At the ML-DFT (r2SCAN) level, Au3Zn2In [#139] shows a rms Fermi velocity of 12.9 ×10⁵ m/s.